Q: What does ML-HSE06 + SOC give for InP0.5625Sb0.4375/In0.4375Al0.5625Sb on AlP0.4375Sb0.5625(001) (remark: this method failed a lab check)?
A: The electron barrier from the first layer into the second is 0.5 eV.

Task: estimate the ML-DFT (r2SCAN) result for K2LiAlP2 (#8).
Answer: shear modulus 22 GPa

Task: estimate the ML-DFT (r2SCAN) result for a (001)-oriented surface of YV4S8 (#64).
Answer: adsorption energy of OH by r2SCAN -1.2 eV

Task: estimate the ML-DFT (r2SCAN) result for the (As_Ge + Ge_As) defect complex in Co2As2Ge (#164) (charge: 0).
Answer: energy to exchange two nearby atoms 0.5 eV